Compound & Method & Remark & Valence band offset of the film with respect to the substrate [eV] \\
\hline
cubic SrF2(110) grown on cubic AlP(110) & ML-r2SCAN+rVV10 with HSE06 band edges & - & -5.47 \\
cubic ScNiBi(110) grown on cubic AlAs(110) & ML-r2SCAN+rVV10 with HSE06 band edges & - & 1.36 \\
orthorhombic SiS2(110) grown on rhombohedral KYS2(10-14) & ML-r2SCAN+rVV10 with HSE06 band edges & - & -1.63 \\
monoclinic Y2Si2O7(110) grown on cubic BaSnO3(100) & ML-r2SCAN+rVV10 with HSE06 band edges & - & -0.48 \\
tetragonal Bi2O2Se(101) grown on hexagonal WSe2(0001) & ML-r2SCAN+rVV10 with HSE06 band edges & - & 0.26 \\
monoclinic MnPS3(001) grown on rhombohedral RbErO2(10-14) & ML-r2SCAN+rVV10 with HSE06 band edges & 4f levels left out & -1.40 \\
monoclinic Cu2SiSe3(010) grown on monoclinic SrNb2O6(010) & ML-r2SCAN+rVV10 with HSE06 band edges & - & 3.34 \\
half-Heusler NbFeSb(100) grown on 4H SiC(11-20) & ML-r2SCAN+rVV10 with HSE06 band edges & - & 0.66 \\
Fm-3m LiCl(100) on F-43m SiC(110) & ML-r2SCAN+rVV10 with HSE06 band edges & - & -2.73 \\
Fm-3m NaBr(100) on I4/mmm BaO2(001) & ML-r2SCAN+rVV10 with HSE06 band edges & - & -0.88 \\
rhombohedral MoS2(0001) grown on trigonal La2O3(0001), fit 2 & ML-r2SCAN+rVV10 with HSE06 band edges & - & 0.78 \\
orthorhombic P2O5(100) grown on monoclinic BiS2(10-1) & ML-r2SCAN+rVV10 with HSE06 band edges & - & -5.48 \\